Estimates from a network trained on simulations for possibly hypothetical materials:

formula  space group  system  functional  remark  result
tetragonal MnAl(001) deposited on perovskite SrBiO₃(010)  -  -  ML-r2SCAN+rVV10  this method failed a lab check  work of separation (WoS) 3.68 J m⁻²
Au₃Ir₂PtSc₆  C2/m, no. 12  -  ML-r2SCAN  -  incompressibility 133 GPa
Pd/6H-SiC(0001̄)  -  -  ML-r2SCAN  -  specific interface energy γ_i -0.65 J m⁻²
LaMo6Mg8  R-3  (11-20) surface  ML-r2SCAN  -  r2SCAN-calculated hydrogen adsorption energy ΔE_H -0.75 eV
AgAsO3  P6322  (0001) surface  ML-r2SCAN  -  ionisation energy 5.07 eV
Y₂O₂S (diyttrium dioxide sulfide)  P3̄m1, no. 164  -  ML-HSE06  -  optical permittivity ε_opt 4.46
Bi₂CaO₄  R3̄m, no. 166  -  ML-r2SCAN+rVV10  -  effective mass of a hole (m*_h) 2.26 m_0
GaKO₁₂P₄  C2/m, no. 12  -  ML-r2SCAN  -  effective mass of a hole (m*_h) 7.5 m_0
crystalline InZrC₂ on top of a-HfO₂  -  -  ML-r2SCAN  a learned potential made the glass; this method failed a lab check  eWF 3.72 eV
Y₂Si₂O₇(111) (thortveitite structure)/Cu(111) interface  -  -  ML-r2SCAN+rVV10 with HSE06 band edges  -  Schottky barrier height for electrons 2.55 eV
C6H16F6N2OTi  P21  -  ML-optB86b-vdW  -  formation enthalpy -0.97 eV per atom
BaBi₂Te₄  Cmcm, no. 63  F dopant on a Te site (FTe), in the growth that favours it most  ML-r2SCAN+rVV10 with HSE06 band edges  further charges may be stable  formation energy for E_F in the middle of the band gap 0.96 eV
AlCrS₃  Pnma, no. 62  C dopant on an Al site (CAl)  ML-HSE06  further charges may be stable  trap level E_t − E_v (0/-1) 2.14 eV
Ge₄Ti₃Zr₂  P2₁/c, no. 14  -  ML-r2SCAN  -  plasma frequency 2.63 eV
BeCuP  Pnma, no. 62  antisite Be on the Cu sublattice (BeCu)  ML-r2SCAN with HSE06 band edges  further charges may be stable  trap level E_t − E_v (+1/0) 0.65 eV
Co₂O₄Rb  C2/c, no. 15  -  ML-r2SCAN+U  -  average electron effective mass 9.5 m_0